crystal	symmetry	functional	result
BeSiP2	C222	ML-r²SCAN+rVV10	effective mass of holes in the c direction 0.48 m₀
BaRa$_2$ZrO$_5$	P$\bar{4}$m2, no. 115	ML-DFT (r2SCAN)	highest e$_{31}$,f under substrate clamping 1.01 C m⁻²